Learned estimates of DFT results.

Li4La4SO7 in P-1, at 300 K
functional: ML-DFT (r2SCAN)
monoisotopic lattice thermal conductivity: 2.31 W/m·K

amorphous Si38Te33Al17La12 oxynitride with 8% N
functional: ML-DFT (r2SCAN)
remark: a learned potential made the glass
static dielectric constant ε_0: 10.8

melt-quenched amorphous As62S27Ge11
functional: ML-r²SCAN+D3
remark: a learned potential made the glass
predicted band gap excluding tail states: 1.49 eV

TiIr3Mg2 in P4/mmm, tetragonal
functional: ML-DFT (r2SCAN)
ħω_p: 5.48 eV

melt-quenched amorphous SiO2-B2O3-ZnO (molar ratio 78.4:13.6:8)
functional: ML-r²SCAN with HSE06's shift
remark: a learned potential made the glass; this method failed a lab check
predicted Tauc gap: 6.70 eV

Y3ZrIr4Au4 in C2/m, monoclinic
functional: ML-DFT (r2SCAN)
shear modulus: 48.9 GPa

LaHfPaSiO8 in Cmmm, orthorhombic
functional: ML-DFT (r2SCAN)
predicted energy gap: 2.92 eV

KMgCoCl5 in C2/c
functional: ML-r²SCAN+U+rVV10
predicted energy gap: 3.74 eV